Estimates, from a fitted model

Table. ML-estimated modulus of elasticity [gigapascals].
Hf0.4Zr0.6N [Fm-3m] = 389
Gd0.4669Er0.2001Yb0.667Lu0.667Si2O7 = 181
Zr2TaPN2O6 = 219
HfTiTaNbSi4 = 276
Ce10Bi8Se27 [P1, No. 1] = 61
PrHo2VGeO9 = 145
Ni2Sn3 = 128
ZrSi0.1485C0.8415 = 346
thulium hafnate = 243
Fe0.1Mn5.9N5.4 = 255
CoSb0.96P0.04 = 187
Zr0.79Hf0.21 = 103
Zr2GeC = 233
ZrC0.864Si0.096 [Fm-3m, No. 225] = 363
Ca3AsP2 = 78
LiMg2InGe2 = 89